Values estimated by a neural network for possibly hypothetical materials (not simulated directly):

[ML-r²SCAN] MnCo14Ga (space group Cmmm): bulk elastic modulus = 192 GPa
[ML-r²SCAN] Fr2ThF6 (space group P-62m): electron effective mass m* = 0.52 m_e
[ML-HSE] MnSnC₂ (space group Pna2₁): estimated energy band gap = 0.00 eV
[ML-r²SCAN] Li₂InGaO₄ (space group I4̄2m): ΔEf = -2.03 eV/atom
[ML-r²SCAN+D4] (011) PtC₈O₄F₁₂ surface (space group P2₁/c): valence band maximum below the vacuum level = 7.49 eV
[ML-r²SCAN+rVV10] amorphous 36.1B₂O₃–31.9Al₂O₃–31.9CaO (mol%) (remark: a learned potential made the glass): gravimetric density = 2.59 g cm⁻³
[ML-r²SCAN] amorphous 42.9La₂O₃–31.4HfO₂–25.7ZrO₂ (mol%) (remark: a learned potential made the glass): εs = 24.3
[ML-r²SCAN] Zr2Ag on GaN(0001): interface energy per unit area = -0.62 J m-2
[ML-r²SCAN] Li₄Sc₅In₄PPd₂ (space group Cm): estimated energy band gap = 0.00 eV
[ML-r²SCAN+rVV10] Sr₂Ca₃Bi₄ (space group P2₁/c): Tr(κL)/3 of the isotopically pure material at 300 K (BTE, r2SCAN functional) = 1.18 W/m-K
[ML-r²SCAN+rVV10] amorphous 36.6Bi₂O₃–59.2ZrO₂–4.2Y₂O₃ (mol%) (remark: a learned potential made the glass): gravimetric density = 7.13 g cm⁻³
[ML-HSE06 with spin–orbit coupling] AlP₀.₃₇₅As₀.₆₂₅/Zn₀.₁₈₇₅Mg₀.₈₁₂₅S₀.₉₃₇₅Te₀.₀₆₂₅ heterojunction on Ge₀.₉₆₈₇₅Sn₀.₀₃₁₂₅(001) (remark: this method failed a lab check): barrier height for electrons going from AlAs₀.₆₂₅P₀.₃₇₅ to Zn₀.₁₈₇₅Mg₀.₈₁₂₅S₀.₉₃₇₅Te₀.₀₆₂₅ = 0.34 eV
[ML-r²SCAN] MgMoN₂ (space group P6₃/mmc): αV/3 at 300 K = 5.5 ×10⁻⁶ K⁻¹
[ML-DD-RSH-CAM] Na3LiZr2S6 (space group C2/m), S vacancy (remark: further charges may be stable): E(0/-1) - E_VBM = 3.12 eV
[ML-r²SCAN] a-Mg₀.₇₉Si₀.₁₇Y₀.₀₄O₀.₆₄₅N₀.₃₆₃ (remark: a learned potential made the glass): estimated electronic gap counting tail states = 2.47 eV
[ML-r²SCAN+rVV10 with HSE06 band edges] TiN(100) contact to monolayer WS₂ (remark: this method failed a lab check): n-type Schottky barrier height = 0.12 eV
[ML-r²SCAN] Bi impurity in Ag at T = 600 K: grain boundary segregation free energy = -0.33 eV
[ML-r²SCAN] Ga₃FeN₂ (space group P4₂/mmc): shear modulus of elasticity = 63 GPa
[ML-r²SCAN with HSE06 band edges] dizinc stannate (Zn₂SnO₄) (space group Cmmm), Ho replacing Zn (Ho_{Zn}), growth conditions most conducive to defect formation (remark: further charges may be stable): E_form (EF at midgap) = -0.13 eV
[ML-r²SCAN+rVV10] interface between Ir(001) and TaSi₂(101̄1) (C40 type) (remark: this method failed a lab check): ideal work of separation = 5.17 J m-2
[ML-r²SCAN] CaCo₂O₄ (space group Cmcm), at a temperature of 300 K: κ_lat without phonon-isotope scattering = 22.9 W/m-K
[ML-r²SCAN+rVV10] (112) AlTaN₂ surface (space group Cmcm): specific surface energy = 2.60 J m-2
[ML-r²SCAN and HSE06] Ba₃Cr₄Mo₂O₁₈ (space group P2₁2₁2₁): static k value = 11.6
[ML-r²SCAN+rVV10] KCl(100)/PbI₂(0001) [4H polytype] stack (remark: this method failed a lab check): ideal work of separation = 0.15 J m-2
[an ML model of a dielectric-dependent hybrid with spin–orbit coupling] β-Al0.25Ga1.75O3/β-Ga2O3 on β-Al0.75In0.5Ga0.75O3(001) (remark: this method failed a lab check): barrier height for electrons going from β-Al₀.₂₅Ga₁.₇₅O₃ to β-Ga₂O₃ = -0.18 eV
[ML-r²SCAN+rVV10] F-43m BN(110) on Fm-3m LiCl(100) (remark: this method failed a lab check): ideal work of separation = 0.29 J m-2
[ML-r²SCAN+rVV10] Li₂PbRuCl₈ (space group P1̄): electron effective mass m* = 12.1 m_e
[ML-r²SCAN] TiMo₂Cr₆ (space group P6/mmm): plasma energy = 3.80 eV
[ML-r²SCAN+rVV10] Rb₂Lu₂TiSe₂S₄ (space group Cm): ΔEf = -1.88 eV/atom
[ML-r²SCAN] CsH₃As₄O₁₂ (space group P1): ΔEf = -1.33 eV/atom
[ML-r²SCAN+rVV10 with HSE06 band edges] MgIn₂S₄(100)/FeSe₂(101): barrier height for holes going from MgIn₂S₄ to FeSe₂ = -1.50 eV
[ML-r²SCAN+rVV10 with HSE06 band edges] R-3m NaScO2(0001) on F-43m InAs(110): barrier height for holes going from NaScO₂ to InAs = -0.16 eV